monoclinic GaTe(20-1)/orthorhombic BaAu2P4(001) heterojunction; ML-r2SCAN+rVV10 with HSE06 band edges; conduction band offset Ec(film) − Ec(substrate) 0.55 eV